Machine-learning estimates, not calculations

- Pd(001) in contact with GeO2(110) (rutile structure): ML-predicted r2SCAN+rVV10 (remark: this method failed a lab check: a work of adhesion's change between two substrates) work of separation 1.25 J/m2
- tetragonal Cr5B3(112)/hexagonal Cr2AlC(0001): ML-predicted r2SCAN+rVV10 work of separation 5.65 J/m2
- C15 NdMg2(100)/rhombohedral RbSmS2(10-14): ML-predicted r2SCAN+rVV10 (remark: this method failed a lab check: work of separation) work of separation 1.17 J/m2
- tetragonal Nb3Si2(110)/orthorhombic Zr3AlN(001): ML-predicted r2SCAN+rVV10 work of separation 3.74 J/m2
- TiSi2(010) [Fddd]/tetragonal AgLaOS(001): ML-predicted r2SCAN+rVV10 (remark: this method failed a lab check: work of separation) work of separation 1.75 J/m2
- Pnma Ni2Si(001) on P63/mmc Hf(10-11): ML-predicted r2SCAN+rVV10 work of separation 5.22 J/m2
- Pbam Ti9Se2(010) on Pm-3m ScRh3(100): ML-predicted r2SCAN+rVV10 work of separation 4.01 J/m2
- hexagonal VB2(10-11)/orthorhombic TlAgTe(100): ML-predicted r2SCAN+rVV10 (remark: this method failed a lab check: work of separation) work of separation 0.8 J/m2
- I-4 Ni3P(110) on Pm-3m KMgF3(100): ML-predicted r2SCAN+rVV10 (remark: this method failed a lab check: work of separation) work of separation 0.51 J/m2
- trigonal Ag2F(10-10)/hexagonal ZrB2(11-20): ML-predicted r2SCAN+rVV10 work of separation 3.15 J/m2
- tetragonal BaNb4O6(100)/monoclinic NdSe2(100): ML-predicted r2SCAN+rVV10 (remark: this method failed a lab check: work of separation) work of separation 1.9 J/m2
- cubic HfRu(110)/tetragonal Ga2AsP(100) [zincblende (110)]: ML-predicted r2SCAN+rVV10 (remark: this method failed a lab check: work of separation) work of separation 2.77 J/m2
- fcc Au(100)/B1 KI(100): ML-predicted r2SCAN+rVV10 (remark: this method failed a lab check: work of separation) work of separation 0.49 J/m2
- orthorhombic TaNi3(100)/monoclinic ZnWO4(010): ML-predicted r2SCAN+rVV10 (remark: this method failed a lab check: work of separation) work of separation 1.92 J/m2
- rock-salt PaN(100)/perovskite KMgH3(100): ML-predicted r2SCAN+rVV10 (remark: this method failed a lab check: work of separation) work of separation 0.4 J/m2
- cubic MgAu(100)/rhombohedral KErTe2(0001): ML-predicted r2SCAN+rVV10 (remark: this method failed a lab check: work of separation) work of separation 0.33 J/m2